Calculated results with some random noise added

formula  space group  case  method  remark  result
zinc-blende SiGe  F-43m, cubic  hydrogen interstitial next to carbon on the silicon site (H_i–C_Si), an ordered alloy  approximate HSE06  C_Si–H_i(+1) can rearrange into a lower defect; C_Si–H_i can rearrange into a lower defect; C_Si(0) can rearrange into a lower defect  binding energy (positive if they attract) (C_Si(0) + H_i(+1) → C_Si–H_i(+1)) 0.94 eV
4H-SiC  -  vanadium on the silicon site next to chlorine on the carbon site  approximate HSE06  -  binding energy (positive if they attract) (Cl_C(+2) + vanadium_Si(-1) → Cl_C–vanadium_Si(+1)) 1.83 eV